ML estimates for possibly hypothetical materials:

Task: estimate the ML-RPBE result for a (103) slab of tetragonal Ba$_5$Cu$_3$O (space group #129).
Answer: ΔE_H (RPBE) -0.5 eV

Task: estimate the ML-DFT (r2SCAN) result for monoclinic Y$_2$Mg$_3$Cu$_2$ (space group #12).
Answer: G 25 GPa

Task: estimate the ML-DFT (r2SCAN) result for hexagonal Nb$_3$InB$_4$S$_2$ (space group #187).
Answer: plasma frequency 3.6 eV

Task: estimate the ML-r²SCAN+rVV10 result for non-crystalline Si–Hf–O (17 at.% Si, 16.3 at.% Hf and 66.7 at.% O) (remark: a learned potential made the glass).
Answer: E$_{form}$ -3.3 eV/atom

Q: What does ML-hybrid DFT (HSE06) give for monoclinic Ba$_4$Bi$_4$Te$_3$As$_2$S$_{10}$ (space group #15)?
A: The estimated bandgap energy is 1.5 eV.

Q: What does ML-DFT (r2SCAN) give for hexagonal Hf$_6$RhTe$_2$ (space group #189)?
A: The plasma frequency is 3.5 eV.

Q: What does ML-DFT (r2SCAN) give for a neutral vacant silicon site in monoclinic Y$_2$Sc$_4$SiS$_5$ (space group #12) (Si-rich limit)?
A: The E$_{form}$ is 2.5 eV.

Task: estimate the ML-r²SCAN+rVV10 result for the TaIrTe$_4$(001)/In(101) interface (remark: this method failed a lab check).
Answer: interface separation energy 0.5 J/m2

Task: estimate the ML-r²SCAN+rVV10 result for 1L-PbI$_2$ on a VN(100) electrode.
Answer: W$_{ad}$ (unrelaxed) 0.3 J/m2

Q: What does ML-DFT (r2SCAN) give for F in the Ta matrix (T = 400 K)?
A: The free energy of grain boundary segregation is -1.5 eV.

Q: What does ML-DFT (r2SCAN) give for tetragonal NbCuAs (space group #129)?
A: The plasma frequency is 3.9 eV.

Task: estimate the ML-r²SCAN+rVV10 result for Ba3Cr3O2 (space group P63/mcm).
Answer: G 24 GPa